ML estimates for known or invented materials

1. rhombohedral VWMnCo9 intermetallic (space group R3m, No. 160): ML-DFT (r2SCAN) estimated E_gap 0.00 eV